Estimates, from a fitted model

# ML-estimated bandgap [electronvolts]; ML-estimated characteristic Debye temperature [kelvin]; ML-estimated bulk modulus [GPa]; ML-estimated volume per atom [Å³]
Bi$_{2}$VFeS$_{6}$ | 0.71 230 41 21
NdEuTlO3 (Pnma) | 1.7 260 75 17.8
NiC$_{2}$O$_{2}$ | 2.6 400 53 12.7
Ca2Cu2Te2As2O13 | 2.9 350 58 13.6
Na$_{2}$SbNiN$_{3}$ | 1.5 370 61 14.8
CeCuO3 | 1.8 400 130 12.3
RbHCrO$_{4}$ | 2.7 230 20 15.8
Cs$_{0.04}$K$_{0.96}$Ti$_{2}$BiO$_{6}$ | 3.3 410 100 12.6